Surrogate-model predictions

[ML-predicted HSE06] 4H-SiC, extra, interstitial chromium atom beside aluminum in place of one silicon atom (remark: shallow levels aren't counted): charge transition level (0/-1) below the conduction band minimum = 0.12 eV